Properties predicted by machine learning for possibly hypothetical materials (not first-principles results).

ML-r2SCAN+rVV10 gives C11H10Cl2N4OZn [Fdd2] an effective mass of electrons of 7.8 mₑ.

ML-r2SCAN+rVV10 predicts that Tb4SnGe4Bi3 [P-421c] has an intraband plasma frequency of 4.21 eV.

ML-DFT (r2SCAN) gives a neutral Mg vacancy in Sr2NiMg [P21/m] (Mg-rich) a ΔEf of 0.74 eV.

ML-DFT (r2SCAN) gives the (10-11) face of Ba8Eu15GaO32 [R-3m] a VBM depth below vacuum of 3.44 eV.

ML-DFT (r2SCAN) gives C16H12 [P21/c] a static relative permittivity of 3.77.

ML-r2SCAN+rVV10 gives trigonal Si3N4(10-10) with a NiGe(001) overlayer (remark: this method failed a lab check) an interface separation energy of 2.19 J/m^2.

ML-r2SCAN+rVV10 with HSE06 band edges gives Te vacancy in CaYAgTe3 [P21/m] (in the growth that favours it most) (remark: further charges may be stable) a formation energy (EF = Eg/2) of 2.28 eV.

ML-DFT (r2SCAN) gives Fe66C17P17 glass (remark: a learned potential made the glass) a gravimetric density of 6.82 g cm⁻³.